Estimates from a network trained on simulations for materials that may not exist:

We ran ML-r2SCAN+rVV10 on monoclinic Cu2ZnTe3 [Cc] and found that its ρλ along the worst axis is 21.0 ×10⁻¹⁶ Ω m².